{"compound": "MgO-TiO2-Al2O3-Nb2O5 glass (39.8 mol% TiO2, 8 mol% Al2O3 and 5.7 mol% Nb2O5, balance MgO)", "method": "ML-r2SCAN+rVV10", "remark": "a learned potential made the glass", "formation energy [eV/atom]": -3.13}
{"compound": "GdScO3", "space_group": "Pnma", "system": "scandium self-interstitial", "method": "ML-HSE06", "remark": "further charges may be stable", "transition level above valence band (0/-1) [eV]": 5.46}